In place of calculations or measurements, all entries below give a machine-learned model's estimate of what the named method would yield. Some random noise has been added.

Applied to one Mo atom in an interstitial position added to the As2V complex in Si (remark: all defects neutral), ML-estimated HSE06 gives the incremental interstitial binding energy as 2.4 eV.
In this work, the binding energy (energy released when two neutral defects form a neutral pair) for the first-neighbour pair formed by substitutional Li on the Ge site and a single In atom replacing Ge in germanium at the ML-estimated HSE06 level is 1.6 eV.
Note that the ML-estimated HSE06 neutral binding energy (referenced to the two isolated neutral defects, positive if pairing is favoured) for a single Ru interstitial and substitutional Sc side by side in silicon is 2.56 eV.
With the ML-estimated HSE06 functional, the trapping energy (energy released when the neutral cluster binds one more neutral interstitial) for the F interstitial held at a single GaV defect in Si works out to about 2.83 eV.
We report the ML-estimated HSE06 defect-pair binding energy for a defect pair in Ge (Fd-3m) with the Ni interstitial next to substitutional Ru (remark: all defects neutral) as 1.3 eV.
The ML-estimated HSE06 result for the association energy (energy released on pairing, with all species neutral) of Mg occupying one Si site next to Hf on the Ge sublattice in SiGe (F-43m) is 1.27 eV.
Q: What is the ML-estimated HSE06 interstitial detachment energy (cost of moving the added interstitial far from the cluster, all species neutral) for one Au atom in an interstitial position attached to a vacancy decorated with two Al on adjacent substitutional sites in germanium? A: 4.6 eV.
Note that the ML-estimated HSE06 neutral-pair binding energy for an extra S atom between lattice sites adjacent to Na at a site normally held by Ge in germanium is 2.7 eV.
For the first-neighbour pair formed by Nb on the Si sublattice and one Cl atom in an interstitial position in silicon, ML-estimated HSE06 gives the binding energy (energy released when two neutral defects form a neutral pair) as 3.0 eV.
With ML-estimated HSE06, the interstitial detachment energy (cost of moving the added interstitial far from the cluster, all species neutral) for the defect in germanium made by adding an interstitial Al atom to a cluster of three Al substituted next to a vacancy is 3.4 eV.
We report the ML-estimated HSE06 binding energy (drop in energy from two distant neutral defects to one neutral pair) for an extra Ta atom between lattice sites with Be occupying one Si site as its nearest neighbour in silicon as 2.5 eV.
ML-estimated HSE06 | the Ru interstitial and Fe substituting for Ge side by side in SiGe | pairing energy (isolated neutral defects minus neutral pair, positive if bound) | 1.91 eV
For reference, the ML-estimated HSE06 total binding energy (neutral cluster relative to all its separate neutral parts, positive if bound) for a complex of one vacancy and two Sn and two Bi on adjoining lattice sites in silicon is 4.82 eV.
ML-estimated HSE06 | Sc at a site normally held by Ge directly beside one F atom in place of a host Ge atom in SiGe, ordered as zinc blende (the real alloy is random) | pairing energy (isolated neutral defects minus neutral pair, positive if bound) | 3.0 eV
